1. non-crystalline 62.6SnO2–27.7ZnO–7.2MgO–2.6In2O3 (mol%): ML-r2SCAN+rVV10 (remark: a learned potential made the glass) ρ 6.26 g/cc
2. non-crystalline As12Te49S39: ML-r2SCAN+rVV10 (remark: a learned potential made the glass) ρ 4.48 g/cc
3. non-crystalline 70.1PbO–29.9Bi2O3 (mol%): ML-r2SCAN+rVV10 (remark: a learned potential made the glass) ρ 8.25 g/cc
4. non-crystalline 62In2O3–25Ga2O3–13Al2O3 (mol%): ML-r2SCAN+rVV10 (remark: a learned potential made the glass) ρ 6.09 g/cc
5. non-crystalline 63.2SiO2–14.9B2O3–21.8GeO2 (mol%): ML-r2SCAN+rVV10 (remark: a learned potential made the glass) ρ 2.42 g/cc
6. non-crystalline Al52B33Si15: ML-r2SCAN (remark: a learned potential made the glass) ρ 3.45 g/cc
7. non-crystalline As17Ge22Se55Te6: ML-r2SCAN+rVV10 (remark: a learned potential made the glass) ρ 4.38 g/cc
8. amorphous Si93Na7 oxide: ML-r2SCAN+rVV10 (remark: a learned potential made the glass) ρ 2.25 g/cc
9. amorphous Hf53N47 oxide: ML-r2SCAN+rVV10 (remark: a learned potential made the glass) ρ 6.61 g/cc
10. non-crystalline La0.57B0.43O0.529N0.647: ML-r2SCAN+rVV10 (remark: a learned potential made the glass) ρ 5.35 g/cc
11. non-crystalline Ge22Si26Te52: ML-r2SCAN+rVV10 (remark: a learned potential made the glass) ρ 4.68 g/cc
12. non-crystalline 29.3Al2O3–57.1SiO2–13.6Li2O (mol%): ML-r2SCAN+rVV10 (remark: a learned potential made the glass) ρ 2.54 g/cc
13. non-crystalline 62.6P2O5–37.4MgO (mol%): ML-r2SCAN+rVV10 (remark: a learned potential made the glass) ρ 2.57 g/cc
14. amorphous Al48Si27Mo25 oxynitride with 21% N: ML-r2SCAN+rVV10 (remark: a learned potential made the glass) ρ 3.71 g/cc
15. non-crystalline Si0.9Ca0.1O0.585N0.877: ML-r2SCAN+rVV10 (remark: a learned potential made the glass) ρ 2.83 g/cc
16. non-crystalline Y59Se41: ML-r2SCAN+rVV10 (remark: a learned potential made the glass) ρ 5.08 g/cc
17. amorphous In49Bi37Hf14 oxide: ML-r2SCAN+rVV10 (remark: a learned potential made the glass) ρ 7.91 g/cc
18. amorphous Si73La14Nb13 oxide: ML-r2SCAN+rVV10 (remark: a learned potential made the glass) ρ 3.17 g/cc
19. a-Mo61P19Si16B4: ML-r2SCAN (remark: a learned potential made the glass) ρ 7.93 g/cc
20. amorphous Ge36Te42Sb22: ML-r2SCAN+rVV10 (remark: a learned potential made the glass) ρ 5.68 g/cc
21. non-crystalline 94.7HfO2–3.7Ta2O5–1.6Al2O3 (mol%): ML-r2SCAN+rVV10 (remark: a learned potential made the glass) ρ 9.31 g/cc
22. amorphous P62Zr38 oxide: ML-r2SCAN+rVV10 (remark: a learned potential made the glass) ρ 3.43 g/cc
23. non-crystalline 61.2ZnO–21.4WO3–15.3SnO2–2Al2O3 (mol%): ML-r2SCAN+rVV10 (remark: a learned potential made the glass) ρ 6.13 g/cc
24. amorphous Ga39Sn34In27 oxide: ML-r2SCAN+rVV10 (remark: a learned potential made the glass) ρ 6.25 g/cc